Machine-learning estimates, not calculations

ML-predicted r²SCAN+rVV10 run on Be(0001)/rutile-type MgF2(100) (remark: this method failed a lab check: a work of adhesion's change between two substrates) finished: ideal work of separation (W_sep) = 0.26 J m⁻²